Learned estimates of DFT results for possibly hypothetical materials (not calculations):

[ML-DFT (r2SCAN)] NbC/β-Ga2O3 (100) contact: interface energy = 0.56 J m-2
[ML-DFT (r2SCAN)] Sc0.66Ta0.34Ox glass (remark: a learned potential made the glass): ΔE_f = -3.23 eV atom⁻¹
[ML-HSE06 on a learned potential's paths] Cs2CaThS4 (space group P2/m), S migration by the vacancy mechanism, path: the easiest: barrier height for migration = 1.20 eV
[ML-r2SCAN+rVV10] Zr0.47Ga0.28Sn0.25Ox glass (remark: a learned potential made the glass): energy of formation = -2.73 eV atom⁻¹